Surrogate-model predictions

Formula; Space group; Case; Method; Remark; Result
monoclinic HfO2; P21/c; complex of indium substituting for hafnium and a nitrogen interstitial; ML-predicted HSE06; shallow levels aren't counted; ε(-2/-4) − E_V 3.92 eV
rutile SnO2; -; Sc_Sn substitution next to a tin vacancy; ML-HSE06; -; binding energy (attraction positive) for Sc_Sn(-1) + v_Sn(-3) → Sc_Sn–v_Sn(-4) -0.32 eV